Surrogate-model predictions

compound & symmetry & system & theory & remark & result \\
\hline
GaInO$_{4}$Zn & P2/m & complex of a Ca dopant on a Ga site and a Be dopant on a Ga site, ordered alloy & ML-predicted HSE06 & - & binding energy for Be$_{Ga}^{0}$ + Ca$_{Ga}^{0}$ → (Be$_{Ga}$–Ca$_{Ga}$)$^{0}$ (positive means attraction) 0.94 eV \\
rutile GeO$_{2}$ & - & complex of a Sn dopant on a Ge site and an In dopant on a Ge site & ML-predicted HSE06 & - & binding energy for In$_{Ge}^{-1}$ + Sn$_{Ge}^{0}$ → (In$_{Ge}$–Sn$_{Ge}$)$^{-1}$ (positive means attraction) -0.07 eV \\
GaAs & F-43m & Ni migration by the interstitial mechanism, zinc-blende, charge +2 & ML-r2SCAN & - & migration barrier 0.6 eV \\
monoclinic HfO$_{2}$ & P2$_{1}$/c & complex of interstitial K and interstitial H & estimated HSE06 & - & binding energy for Fermi energy at mid-gap (positive means attraction) -0.07 eV \\
zinc-blende TeZn & - & diffusion of interstitial C, q = -2 & ML-r2SCAN & - & migration barrier 0.83 eV \\
diamond cubic Si & Fd-3m & Ag on Si's site next to Al on Si's site & ML-estimated HSE06 & - & binding energy for Fermi energy at the valence band edge (positive means attraction) 1.32 eV \\
zinc-blende GaP & F-43m & Cu on Ga's site next to In on Ga's site & surrogate HSE06 & - & binding energy for Fermi energy at the conduction band edge (positive means attraction) 0.03 eV \\
bulk 2H-Se$_{2}$W & - & diffusion of interstitial vanadium, q = 0 & ML-estimated HSE06 & - & migration barrier 1.42 eV \\
alpha-quartz SiO2 & P3221 & Ga on Si's site next to interstitial Cr & ML-estimated HSE06 & - & binding energy for Ga$_{Si}^{-1}$ + Cr$_{i}^{0}$ → (Ga$_{Si}$–Cr$_{i}$)$^{-1}$ (positive means attraction) 0.41 eV \\
CuAu-I ordered In$_{0.5}$Ga$_{0.5}$As & - & complex of a Na dopant on a Ga site and a La dopant on a Ga site, ordered alloy & ML-estimated HSE06 & shallow levels aren't counted & E(−1/−2) - E$_{VBM}$ 0.29 eV \\
cubic CdTe & - & complex of a Ti dopant on a Cd site and a Br dopant on a Te site & ML-estimated HSE06 & - & binding energy for Fermi energy at the valence band edge (positive means attraction) -0.66 eV \\
β-Si3N4 & P63/m & C on N's site next to C on N's site & surrogate HSE06 & shallow levels aren't counted & E(−1/−2) - E$_{VBM}$ 3.02 eV \\
zinc-blende SZn & - & diffusion of the La$_{Zn}$-V$_{Zn}$ complex, q = -1 & estimated r2SCAN & - & migration barrier 1.77 eV \\
β-Ga$_{2}$O$_{3}$ & - & complex of interstitial Ga and an Y dopant on a Ga site & ML-predicted HSE06 & shallow levels aren't counted & E(+3/+1) - E$_{VBM}$ 3.61 eV \\
monoclinic O$_{2}$Zr & - & diffusion of interstitial Al, q = +3 & ML-estimated r2SCAN & - & migration barrier 2.25 eV \\
HfZrO4 & Pc & C on O's site next to Cu on Zr's site, an ordered alloy & ML-predicted HSE06 & shallow levels aren't counted & E(+4/+3) - E$_{VBM}$ 2.26 eV \\